Estimates, from a fitted model

Each compound, then its ML-estimated Debye temperature [K]
Au₂Pb₀.₉₀₃₄Si₀.₀₄₇₆ (gold lead silicide) (Fd3̄m) 133
Na0.3Ca0.7Cu3Ru4O12 521
SrBi₂S (strontium bismuth sulfide) 151
Nb₀.₃₂Ti₀.₆₈Se₂ (niobium titanium selenide) 225
Ti5In2Al 355
CuSr₂SO₆ 371
Ca-Bi compound Ca₅Bi₃ (P6₃/mcm) 202
Os3Al0.1Sb0.9 289
Hf-Bi-Pd compound HfBiPd 174
Ca2Ge2Sb2SeF2 230
Ta-Ti-Nb-Co compound TaTiNbCo 294
EuBO 393
SrFeC₂ (strontium iron carbide) 382
SrRu₀.₇Ir₀.₃O₃ (strontium ruthenium iridium oxide) 365
ErCoPO 367
Er₂GaAg₃Se₆ (erbium gallium silver selenide) 199
Mg3CoRuO6 534
FeBi₂S₄ 209
Ta-Nb compound Ta₀.₉₄Nb₀.₀₆ 255
AgS₂ (silver sulfide) 238
Mo₀.₃₇Ta₀.₆₃Se₂ (molybdenum tantalum selenide) 208
YS₃ (yttrium sulfide) 296
Cu₃K₂LiP₄ClO₁₄ 391
LaCuAs (lanthanum copper arsenide) 304